Surrogate-model predictions

monoclinic HfO2, Re on Hf's site next to interstitial O / ML-predicted HSE06 (remark: shallow levels aren't counted) / transition level above valence band (+3/+1) 1.52 eV
diamond cubic Si (Fd-3m), Zn on the Si sublattice next to interstitial Na / ML-HSE06 (remark: shallow levels aren't counted) / transition level above valence band (0/-1) 0.26 eV
α-quartz SiO2 (P3221), 1NN complex of one Ga atom in place of a host Si atom with the Li-on-Si substitution / ML-predicted HSE06 (remark: shallow levels aren't counted) / energy of the +1/0 transition above the valence band top 1.24 eV
sapphire (Al2O3), Li_Al-Sb_Al pair / ML-HSE06 (remark: shallow levels aren't counted) / transition level above valence band (+2/+1) 0.52 eV
c-BN, complex of substitutional cadmium on the boron sublattice and copper substituting for boron / estimated HSE06 (remark: shallow levels aren't counted) / location of ε(0/-1) above the valence band edge 1.16 eV
4H-SiC (P63mc), Sn on C's site next to a vacancy of C / ML-HSE06 (remark: shallow levels aren't counted) / position of the -1/-2 level above the VBM 2.84 eV
wurtzite AlN, one Co atom in an interstitial position immediately neighbouring substitutional Mg on the Al site / surrogate HSE06 (remark: shallow levels aren't counted) / transition level above valence band (0/-1) 5.11 eV
hexagonal La2O3 (P-3m1), Si_La-Ti_La complex / estimated HSE06 (remark: shallow levels aren't counted) / +1/0 thermodynamic level (from VBM) 4.27 eV
monoclinic ZrO2 (P21/c), Al on the Zr sublattice in the first coordination shell of O at an interstitial site / ML-predicted HSE06 (remark: shallow levels aren't counted) / -1/-3 level, VBM-referenced 2.73 eV